These calculated values have been blurred a little, so none is exact

formula  space group  system  functional  transition level above valence band (+1/0) [eV]
α-quartz SiO2  P3221  substitutional N on the O site immediately neighbouring one Cu atom in an interstitial position  approximate HSE06  3.16